Machine-learning estimates, not calculations

| crystal | case | theory | remark | result |
|---|---|---|---|---|
| monoclinic hafnium oxide | strontium–silicon complex (Sr(Hf)–Si(O)) | estimated HSE06 | shallow levels aren't counted | trap level Et − Ev (−3/−4) 4.3 eV |
| corundum (alumina) | cobalt–silicon complex (Co(i)–Si(Al)) | estimated HSE06 | shallow levels aren't counted | trap level Et − Ev (+2/0) 5.9 eV |
| wurtzite gallium nitride | niobium–bromine complex (Nb(Ga)–Br(N)) | estimated HSE06 | shallow levels aren't counted | trap level Et − Ev (+4/+3) 1.25 eV |